# Learned estimates of DFT results for possibly hypothetical materials

Calculations on the (10-11) surface of SrYNbHf2N5 in R3m with ML-r²SCAN yield a surface energy of 1.53 J/m2.